{"formula": "Pt-terminated PtCoO2(0001) (delafossite type) covered by Ga(010)", "xc": "ML-r²SCAN+rVV10", "remark": "this method failed a lab check", "work of separation [J/m²]": 4.77}
{"formula": "CsDySeS", "sg": "P6_3mc", "case": "at a temperature of 300 K", "xc": "ML-r²SCAN+rVV10", "isotopically pure lattice thermal conductivity [W/(m K)]": 3.16}
{"formula": "Sr2CrNbO6", "sg": "R3m", "xc": "ML-hybrid DFT (HSE06)", "electronic permittivity": 4.69}
{"formula": "tetragonal ZrAl3(001)/kagome CoSn(10-10)", "xc": "ML-r²SCAN+rVV10", "remark": "this method failed a lab check", "work of separation [J/m²]": 3.12}
{"formula": "Zr2SiN4 (111)", "sg": "Fd-3m", "xc": "ML-DFT (r2SCAN)", "surface energy [J/m²]": 1.48}
{"formula": "Rb2HfO3", "sg": "Pnma", "xc": "ML-DFT (r2SCAN)", "energy of formation [eV per atom]": -2.67}
{"formula": "LaGaO3(120) (orthorhombic perovskite type) covered by Pd(111)", "xc": "ML-r²SCAN+rVV10 with HSE06 band edges", "electron barrier [eV]": 3.01}
{"formula": "c-BN(110)/MoPt2Si3 interface", "xc": "ML-r²SCAN with HSE06 band edges", "remark": "this method failed a lab check", "electron barrier [eV]": 2.81}
{"formula": "Ag4Si3Se8", "sg": "R-3m", "case": "neutral silver vacancy (V_Ag), Ag-rich limit", "xc": "ML-r²SCAN+rVV10", "defect formation energy [eV]": 0.13}
{"formula": "Pnma ZrGe(010) on Pbcm CaNb2O4(010)", "xc": "ML-r²SCAN+rVV10 with HSE06 band edges", "remark": "this method failed a lab check", "electron barrier [eV]": 2.00}
{"formula": "amorphous S39Te61", "xc": "ML-r²SCAN+D3", "remark": "a learned potential made the glass", "predicted gap without tail states [eV]": 0.96}
{"formula": "Al(100)–1L-PtSe2 interface", "xc": "ML-r²SCAN+rVV10 with HSE06 band edges", "remark": "this method failed a lab check", "electron barrier [eV]": 0.94}